Estimated by a model fitted to DFT

At the estimated r2SCAN+rVV10 level, I4/mmm ZrH<sub>2</sub>(112) deposited on P6<sub>3</sub>/mmc Mg(10-10) shows a work of separation of 1.71 J/m². At the estimated r2SCAN+rVV10 level, P4/mmm MnPt(001) on P63/mmc CuAlO2(10-10) (remark: this method failed a lab check: work of separation) shows a work of separation of 1.86 J/m². According to estimated r2SCAN+rVV10, Fm-3m Li<sub>3</sub>Sb(111) deposited on Fm-3m Rb<sub>2</sub>S(111) has a work of separation of 0.47 J/m². According to estimated r2SCAN+rVV10, P-42<sub>1</sub>c Pd<sub>4</sub>S(100) deposited on I4/mmm SrO<sub>2</sub>(001) (remark: this method failed a lab check: work of separation) has a work of separation of 0.93 J/m². At the estimated r2SCAN+rVV10 level, Pm-3m PrMg(110) on Immm Ti3B4(001) shows a work of separation of 2 J/m². According to estimated r2SCAN+rVV10, R-3m Bi<sub>4</sub>Se<sub>3</sub>(0001) deposited on Fm-3m BaF<sub>2</sub>(110) (remark: this method failed a lab check: work of separation) has a work of separation of 0.2 J/m². At the estimated r2SCAN+rVV10 level, F-43m SiC(100) deposited on Fm-3m Rb<sub>2</sub>Te(111) shows a work of separation of 0.29 J/m². At the estimated r2SCAN+rVV10 level, P4/mmm FePd(001) on Cmcm ZrSi2(021) shows a work of separation of 3.79 J/m². According to estimated r2SCAN+rVV10, Pm-3m ZrRh<sub>3</sub>(110) deposited on Fm-3m ErSb(100) has a work of separation of 2.95 J/m². According to estimated r2SCAN+rVV10, Fm-3m TiC(100) on I-42d AgInS2(101) (remark: this method failed a lab check: work of separation) has a work of separation of 0.88 J/m². At the estimated r2SCAN+rVV10 level, P4/nmm WO3(001) on P-3m1 Ag2BaS2(0001) shows a work of separation of 0.27 J/m². At the estimated r2SCAN+rVV10 level, Cmc2<sub>1</sub> K<sub>2</sub>Se<sub>3</sub>(110) deposited on I4<sub>1</sub>/a CaMoO<sub>4</sub>(112) shows a work of separation of 0.6 J/m².